Estimates, from a fitted model

Columns: ML-estimated band gap E_g [electronvolts]; ML-estimated thermal conductivity λ [W/(cm K)]
KSn0.7Si0.3Sb 0.68 0.0118
orthorhombic YbBiTe2O9 (Pnma) 3.27 0.0240
La0.8Y0.2H3 2.08 0.0334
Ba4Mn3Br0.76Cl1.24O8 1.91 0.0177
Ba2SnSe2S2 2.25 0.0088
K3Ta2GeSe11 1.60 0.0071
CsTl2TeS6 2.01 0.00492
K3Fe3Ge7Se20 1.77 0.0098